Estimated by a model fitted to DFT

| compound | functional | work of separation [J/m²] |
|---|---|---|
| monoclinic ZrS3 (001) deposited on tetragonal BaMoO4 (101) | estimated r2SCAN+rVV10 | 0.3 |
| cubic KBr (110) deposited on monoclinic Pb2O3 (100) | estimated r2SCAN+rVV10 | 0.38 |